Estimates from a network trained on simulations for real and hypothetical materials (not calculations)

* Hf2Ti5Nb3Ge5 (space group R3m): ML-r2SCAN meta-GGA formation energy -0.62 eV/atom
* Ni2RhZn3 (space group Cmmm): ML-r2SCAN meta-GGA formation energy -0.33 eV/atom
* Dy3Y2S7 (space group C2/m): ML-r2SCAN meta-GGA formation energy -2.43 eV/atom
* hexagonal Pd4Pt2Ru3Zn3 (space group P63/mmc): ML-r2SCAN meta-GGA formation energy -0.17 eV/atom
* rhombohedral InMoP (space group R3m): ML-r2SCAN meta-GGA formation energy -0.30 eV/atom
* trigonal CeF6KNa (space group P-31c): ML-r2SCAN meta-GGA formation energy -3.59 eV/atom
* orthorhombic Cu3Hf2In9Zn6Zr4 (space group Pmmm): ML-r2SCAN meta-GGA formation energy -0.28 eV/atom
* Hf2Sn3Pt3Au49 (space group I-4m2): ML-r2SCAN meta-GGA formation energy -0.09 eV/atom